# Output of a DFT surrogate for materials that may not exist

Within ML-r2SCAN, a (010)-oriented surface of AlHfMg<sub>14</sub> (Amm2) is found to have a WF of 3.66 eV.
LaInO3/SrHfO3 on SmScO3(001) was studied in an ML model of a dielectric-dependent hybrid + SOC (remark: this method failed a lab check), where its E<sub>c</sub>(SrHfO<sub>3</sub>) - E<sub>c</sub>(LaInO<sub>3</sub>) equals 0.68 eV.